* cubic Sc₂O₃(100) on top of PbFCl-type LaSF(001): ML-r2SCAN+rVV10 with HSE06 band edges valence band offset (Sc₂O₃ relative to LaSF) -1.26 eV
* tetragonal ZnCN₂(110) on top of cubic Rb₃AuO(110): ML-r2SCAN+rVV10 with HSE06 band edges valence band offset (ZnCN₂ relative to Rb₃AuO) -3.10 eV
* cubic Ba₂MgWO₆(100) on top of cubic InP(110): ML-r2SCAN+rVV10 with HSE06 band edges valence band offset (Ba₂MgWO₆ relative to InP) -1.87 eV
* cubic SiGe(110) on top of rhombohedral Te₄O₉(0001): ML-r2SCAN+rVV10 with HSE06 band edges valence band offset (SiGe relative to Te₄O₉) 2.75 eV
* tetragonal LaOBr(001) on top of tetragonal Si₃Ge(112) [diamond structure (110)]: ML-r2SCAN+rVV10 with HSE06 band edges valence band offset (LaOBr relative to Si₃Ge) -2.66 eV
* C2/m MgMoO4(110) on Fm-3m ThO2(111): ML-r2SCAN+rVV10 with HSE06 band edges valence band offset (MgMoO₄ relative to ThO₂) -0.71 eV
* triclinic HfZrO₄(001) [baddeleyite (001)] on top of hexagonal SrCuAs(0001), lattice match 2: ML-r2SCAN+rVV10 with HSE06 band edges valence band offset (HfZrO₄ relative to SrCuAs) -5.14 eV
* tetragonal SnO₂(100) on top of orthorhombic BaI₂(001), lattice match 2: ML-r2SCAN+rVV10 with HSE06 band edges valence band offset (SnO₂ relative to BaI₂) -2.03 eV